A fitted model's guesses for known or invented materials:

With ML-r2SCAN+rVV10 with HSE06 band edges, we obtain for P4/nmm TaMoN(001)/I-42d AgGaSe2(110), fit 2 (remark: this method failed a lab check) a Schottky barrier height for electrons of 0.3 eV.
Calculations on SrNdPuMgO6 (space group P21) with ML-DFT (r2SCAN) yield a hole effective mass mh* of 13 mₑ.